Formula, Theory, Unrelaxed W_sep [J m-2]
Rh(111)/monolayer TiS3, ML-r2SCAN+rVV10, 2.4
monolayer WSi2N4 on VN(100), ML-r2SCAN+rVV10, 0.4
Cu(100)/monolayer GeSe, ML-r2SCAN+rVV10, 1.3
Cd(0001)/monolayer BiOCl, ML-r2SCAN+rVV10, 0.3
HfTe2/monolayer SnO, ML-r2SCAN+rVV10, 0.2
HfN(100)/monolayer SnO, ML-r2SCAN+rVV10, 1.2
ZrTe2/monolayer PtTe2, ML-r2SCAN+rVV10, 0.3
Pd(110)/monolayer PtSe2, ML-r2SCAN+rVV10, 1.8
VS2/monolayer PdS2, ML-r2SCAN+rVV10, 0.3
Re(0001)/monolayer PtTe2, ML-r2SCAN+rVV10, 1.7
monolayer SnO on HfSiS, ML-r2SCAN+rVV10, 0.3
In(001)/monolayer BiOCl, ML-r2SCAN+rVV10, 0.3
Au(110)/monolayer arsenene, ML-r2SCAN+rVV10, 1.0
Mo(111)/monolayer WSe2, ML-r2SCAN+rVV10, 1.3
ZrSiS/monolayer GeSe, ML-r2SCAN+rVV10, 0.4
Pd(110)/monolayer MoS2, ML-r2SCAN+rVV10, 1.7